Surrogate-model predictions

- monoclinic CuAl(11-2)/NaCl-type TbTe(100): ML-estimated r²SCAN+rVV10 work of interfacial separation 1.26 J/m²
- hexagonal SrIn2P2(0001)/tetragonal LaOF(001): ML-estimated r²SCAN+rVV10 work of interfacial separation 0.84 J/m²